Estimates, from a fitted model

For each compound: ML-estimated refractive index n; ML-estimated volume per atom [Å³]; ML-estimated band gap [electron volts]; ML-estimated bulk modulus K [GPa]; ML-estimated Debye θ [K]
ordered Ca0.25Ba0.75Si2N2O2: 1.9 13.1 5.16 100 514
Ni0.95Cd0.05H2O2: 1.8 7.8 3.48 56 483
Tl3Sb0.9Bi0.1Se3: 3.7 30 1.23 20 108
thallium hexafluorogermanate: 1.6 17.1 5.55 22 156
Sr2MnBa2P2O2: 2.6 24 1.16 53 244
Cs2Sr2(SO4)3: 1.6 16.8 7.24 31 263
LiPt3I13: 3.2 36 0.95 16 119
La2Se5O13: 1.9 15.3 4.84 44 266
TlBr3: 2.2 34 2.18 13 104
Sc0.0396Mn0.98Fe0.01B2Rh0.0004Sn0.97O6: 1.8 10.1 3.42 150 570
Ba0.96Ag0.04F2: 1.4 19.7 5.54 56 275
FePdF6 (R-3): 1.9 12.7 2.08 25 315
TbTmO3 (Pnma): 2.0 13.8 5.62 160 408
F4ClN: 1.5 15.6 4.74 7.4 175
Rb2MnBr4: 1.7 35 4.36 16 142
Cs4CdSiF10: 1.4 19.5 7.13 30 208
BaCCdO3: 1.9 15.5 3.66 67 267
Fe0.975Mn0.018Mg0.0035Co0.0015Ca0.002CO3 (R-3c): 1.8 9.8 3.40 120 508
Sr2CuTe0.96W0.04O6: 2.0 12.5 2.69 130 389
Yb6Pb8OCl32: 1.9 27 3.57 29 163
AgPt5O3NH6Se4: 2.9 14.6 1.26 48 192
Cs2NiPbBr6O12: 1.9 19.3 2.73 22 171
Zn3Ga2N4: 2.4 11.4 2.27 160 511
Na8CaCl2O4: 1.6 17.2 4.14 41 409